| formula | symmetry | system | method | remark | result |
|---|---|---|---|---|---|
| SrTiZn2O5 | I-42d | - | ML-r2SCAN+rVV10 | - | formation energy -2.6 eV per atom |
| In0.3125Ga0.6875As0.75Sb0.25/In0.125Al0.4375Ga0.4375P heterojunction (substrate: InP(110)) | - | - | ML-HSE06 + spin-orbit coupling | this method failed a lab check | electron barrier from the first layer into the second 0.3 eV |
| Ti2NiIrAs2Al2 | P-4m2 | - | ML-DFT-r2SCAN | - | plasma frequency 2.3 eV |
| BaLaAuTeS2 | Cm | - | ML-r2SCAN+rVV10 | - | static dielectric constant 16 |
| TbCr6Ge6 | P6/mmm | (10-11) surface | ML-DFT-r2SCAN | - | work function 4.4 eV |
| Cu2SiTe3 | Cc | H_{i} | ML-DD-RSH-CAM | further charges may be stable | transition level above valence band (0/-1) 0.1 eV |
| Mg2GeS4 | I-42m | Ge_{i} migration, ion charge: 1, path: the easiest | ML-r2SCAN on a learned potential's paths | - | migration barrier 0.7 eV |
| Na2PtSe2 | Cmc21 | As on Se's site, in the growth that favours it most | ML-r2SCAN with HSE06 band edges | further charges may be stable | formation energy with Fermi level in mid gap 1.1 eV |